Estimates, from a fitted model

For each compound: ML-estimated bulk modulus B [GPa]; ML-estimated formation energy [eV atom⁻¹]; ML-estimated volume per atom [Å³]
Mn0.28Be0.72O, 185 -2.82 8.52
CoFeMn0.7ReRu0.3, 229 -0.05 12.54
Zn0.04Ni0.96F2, 117 -2.28 11.04
FeTe1.8Se0.2, 91 -0.20 20.9
MoWC1.92N0.08, 384 -0.20 10.32
DySe, 84 -2.08 23.2
Ca3As2O8, 89 -2.61 12.64
Cs3Zr3Ge6Se3N11, 65 -0.80 18.76
Er3TmAg4S8, 67 -1.51 21.8
Ba0.92Ni4Sb3.89Sn8.11, 82 -0.33 22.9
SmCrNi, 84 -0.14 17.98
Si0.4B3.6C, 198 -0.14 8.37
Ti6TlSiC4, 166 -0.84 12.76
Cd6Sb5, 44.7 -0.06 28.9
LaRu2CP, 150 -0.73 16.11
ZrAs2S7 (Fddd), 19.0 -0.63 23.5
FeBi2O4 (I41/amd), 57 -1.35 15.48
Te12Pt, 32.8 -0.05 31.0
Cu2Se5, 43.6 -0.08 21.5
Sm2SiO5, 113 -3.68 13.66
YbSi2Ni2C, 149 -0.57 13.14
Y1.6Lu0.4O3, 149 -3.94 14.76
LiCo2RhW, 193 -0.09 12.81
NbScCoCl (Im-3m), 104 -0.85 17.53